Surrogate-model predictions

Within ML-predicted r2SCAN+rVV10, fcc Ac(111) grown on orthorhombic BeSiN2(010) (remark: this method failed a lab check: work of separation) is found to have an ideal work of separation of 2.18 J m⁻².

Ce(111) in contact with YAlO3(100) was studied in ML-predicted r2SCAN+rVV10 (remark: this method failed a lab check: a work of adhesion's change between two substrates), where its ideal work of separation equals 1.87 J m⁻².

hexagonal PbI2(0001) grown on scheelite-type SrZnF4(001) was studied in ML-predicted r2SCAN+rVV10, where its ideal work of separation equals 0.23 J m⁻².

CrB-type TaB(111) grown on trirutile MgTa2O6(100) was studied in ML-predicted r2SCAN+rVV10 (remark: this method failed a lab check: work of separation), where its ideal work of separation equals 1.56 J m⁻².

half-Heusler ZrCoBi(110) grown on rhombohedral RbNdSe2(10-14) was studied in ML-predicted r2SCAN+rVV10, where its ideal work of separation equals 0.95 J m⁻².

C2/m CoGe(001) on Pm-3m CsPbCl3(100) was studied in ML-predicted r2SCAN+rVV10 (remark: this method failed a lab check: work of separation), where its ideal work of separation equals 1.33 J m⁻².

hexagonal YCu5(0001) grown on cubic PdCu3(111) was studied in ML-predicted r2SCAN+rVV10, where its ideal work of separation equals 3.53 J m⁻².

hexagonal ZrB2(10-11) grown on tetragonal Nb3B2(110) was studied in ML-predicted r2SCAN+rVV10, where its ideal work of separation equals 4.5 J m⁻².